This document contains no calculations or measurements, only machine-learned estimates of what each named method would give. Some random noise has been added.

The table lists the surrogate DFT-r2SCAN relaxed adhesion energy (work per area to split the interface, minimized over which surface keeps the impurity) for MoB(112) (α-MoB type) coated with TiN(001), with 9.1 atoms of S per square nanometre at the boundary (remark: not checked against measurements) as 0.5 J/m2.
Based on surrogate DFT-r2SCAN, the interfacial segregation energy (energy at the preferred interface site, taking the semiconductor interior as zero) for In occupying one Si site at the interface of HfSn on Si(100) (remark: an idealized interface) is estimated at about -1.1 eV.
For the B_i defect at the boundary between Si(110) and a film of HfMo2 (remark: an idealized interface), surrogate DFT-r2SCAN gives the solute segregation energy (energy with the dopant at its preferred interface site less that with it in the semiconductor) as -4.6 eV.
In surrogate DFT-r2SCAN, the work of separation after relaxation associated with the interface between TiAl(101) and HfO2(-111) (baddeleyite structure) containing B at a dose of 9.9e14 cm^-2 (remark: not checked against measurements) is about 1.0 J/m2.
We report the surrogate DFT-r2SCAN relaxed work of separation (cost per unit area of detaching the film, with the impurity on the more favourable face) for Al(001)/Ga2O3(010) (β-gallia structure) with 10.2 atoms of F per square nanometre between film and substrate (remark: not checked against measurements) as about 1.7 J/m2.
Using surrogate DFT-HSE06, we find that the E_bind (isolated defects minus complex) for neutral defects for a tellurium atom occupying an oxygen lattice site complexed with an yttrium atom occupying a scandium lattice site (Te_O–Y_Sc) in cubic scandium oxide (Ia-3, No. 206) is 0.4 eV.
What does surrogate DFT-r2SCAN give for the solute segregation energy (energy with the dopant at its preferred interface site less that with it in the semiconductor) of Re2P on Si(100) with an extra vanadium atom between lattice sites at the interface (remark: an idealized interface)? about -1.8 eV.
Note on Y on Ge's site next to interstitial vanadium in zinc-blende SiGe (F-43m, an ordered alloy): pairing energy for neutral defects (> 0 is attractive) with surrogate DFT-HSE06 is about 2.1 eV.
Note that the surrogate DFT-HSE06 binding energy of the added interstitial for the defect in diamond-cubic Ge (Fd-3m) made by adding an interstitial vanadium atom to a vacancy with one P on neighbouring lattice sites (remark: all defects neutral) is 3.7 eV.
Going by surrogate r2SCAN+rVV10, the impurity-modified work of separation for Cr(110) on HfO2(101) (tetragonal zirconia structure) with S at a dose of 7.1e14 cm^-2 between them (remark: this method failed a lab check: a work of adhesion's change between two substrates) should be 0.7 J/m2.
Next is the Zr_Si-Fe_Ge complex in zinc-blende Si0.5Ge0.5 (an ordered alloy), where surrogate DFT-HSE06 puts the E_b (neutral pair from neutral constituents, isolated defects minus complex) at 1.8 eV.
Modelling an interface holding 5.7 H atoms per square nanometre between Cd(0001) and HfO2(001) (baddeleyite structure) (remark: not checked against measurements) with surrogate DFT-r2SCAN, one finds that the work of separation (relaxed, with the impurity staying on whichever surface gives the lower energy) is about 0.2 J/m2.
Checked the surrogate DFT-HSE06 binding energy (positive if they attract) (between neutral defects) for Hf on Ga's site next to interstitial Ag in zinc-blende GaAs (F-43m) and got 1.19 eV.
